Surrogate-model predictions for real and hypothetical materials

1. crystalline AgTi on amorphous Al2O3 with 7 O/nm² between them: ML-DFT (r2SCAN) (remark: a learned potential made the glass; this method failed a lab check) eWF 4.1 eV
2. AgV on amorphous HfSiO4: ML-DFT (r2SCAN) (remark: a learned potential made the glass; this method failed a lab check) eWF 4.1 eV
3. BaCo/a-Al2O3 interface: ML-DFT (r2SCAN) (remark: a learned potential made the glass; this method failed a lab check) eWF 3.2 eV
4. Ti3Ru/a-ZrO2 interface: ML-DFT (r2SCAN) (remark: a learned potential made the glass; this method failed a lab check) eWF 3.8 eV